Estimated by a model fitted to DFT

Task: estimate the ML-HSE06 result for a potassium interstitial defect paired with a zirconium atom occupying a hafnium lattice site (K_i–Zr_Hf) in HfO2 (hafnium oxide) (Pca2_1, no. 29) (remark: shallow levels aren't counted).
Answer: donor ionization energy (+/0) 0.77 eV

Q: What does surrogate HSE06 give for a beryllium interstitial defect paired with a vanadium atom occupying a carbon lattice site in 4H-silicon carbide?
A: The complex binding energy for vanadium_C (q = +1) + Be_i (q = +2) ⇌ (vanadium_C–Be_i) (q = +3) (positive if bound) is -0.1 eV.

Task: estimate the estimated HSE06 result for selenium diffusing interstitially in ZrSiO4 (zirconium silicate) (I4_1/amd, no. 141) (zircon-type, net charge 0).
Answer: migration barrier 0.38 eV

Q: What does ML-predicted HSE06 give for a tin atom occupying a molybdenum lattice site paired with a bromine atom occupying a sulfur lattice site (SnMo–BrS) in 2H-molybdenum disulfide?
A: The complex binding energy for Br_S (q = +1) + Sn_Mo (q = -1) ⇌ (Br_S–Sn_Mo) (q = 0) (positive if bound) is 0.58 eV.

Task: estimate the estimated HSE06 result for Hf on Ga's site next to Nb on Ga's site in wurtzite GaN (P63mc).
Answer: complex binding energy for Hf_Ga (q = +1) + Nb_Ga (q = +1) ⇌ (Hf_Ga–Nb_Ga) (q = +2) (positive if bound) -0.24 eV

Q: What does ML-HSE06 give for As on Si's site next to Nb on Si's site in diamond cubic Si (Fd-3m)?
A: The complex binding energy for neutral defects (positive if bound) is 0.61 eV.

Task: estimate the ML-predicted HSE06 result for a hafnium atom occupying a silicon lattice site paired with a beryllium atom occupying a silicon lattice site (HfSi–BeSi) in beta-silicon nitride (P6_3/m, no. 176).
Answer: complex binding energy for E_F = E_v + E_g/2 (positive if bound) 0.36 eV

Q: What does ML-predicted HSE06 give for Be on Zr's site next to Nb on Zr's site in monoclinic ZrO2 (P21/c)?
A: The complex binding energy for Be_Zr (q = -2) + Nb_Zr (q = 0) ⇌ (Be_Zr–Nb_Zr) (q = -2) (positive if bound) is 0.18 eV.

Task: estimate the ML-r2SCAN result for fluorine diffusing interstitially in TiO2 (titanium dioxide) (P4_2/mnm, no. 136) (rutile, singly negative).
Answer: migration barrier 0.61 eV

Task: estimate the ML-predicted HSE06 result for the oxygen self-interstitial paired with a germanium atom occupying a beryllium lattice site (O_i–Ge_Be) in bromellite (beryllium oxide) (remark: shallow levels aren't counted).
Answer: charge-state transition level (0/2-) referenced to the VBM 6.41 eV

Q: What does surrogate HSE06 give for cobalt diffusing interstitially in Cu2O (cuprous oxide) (Pn-3m, no. 224) (cuprite, net charge 0)?
A: The migration barrier is 0.47 eV.

Q: What does surrogate r2SCAN give for V_Ge-mediated Na_Ge diffusion in Ge (germanium) (singly positive)?
A: The migration barrier is 1.49 eV.

Q: What does ML-estimated HSE06 give for a tin atom occupying an indium lattice site paired with an arsenic atom occupying an indium lattice site (SnIn–AsIn) in InP (indium phosphide) (remark: shallow levels aren't counted)?
A: The charge-state transition level (2+/+) referenced to the VBM is 0.54 eV.

Q: What does ML-HSE06 give for a hafnium atom occupying an aluminum lattice site paired with a barium atom occupying an aluminum lattice site (HfAl–BaAl) in sapphire (alumina)?
A: The complex binding energy for Ba_Al (q = -1) + Hf_Al (q = +1) ⇌ (Ba_Al–Hf_Al) (q = 0) (positive if bound) is 0.9 eV.

Q: What does ML-estimated HSE06 give for a scandium atom occupying a gallium lattice site paired with a gallium antisite on the arsenic site (ScGa–GaAs) in GaAs (gallium arsenide)?
A: The complex binding energy for neutral defects (positive if bound) is 0.32 eV.

Q: What does ML-estimated HSE06 give for a vanadium interstitial defect paired with a tantalum atom occupying a silicon lattice site in Si2N2O (disilicon dinitride oxide) (Cmc2_1, no. 36) (remark: shallow levels aren't counted)?
A: The charge-state transition level (2+/+) referenced to the VBM is 2.86 eV.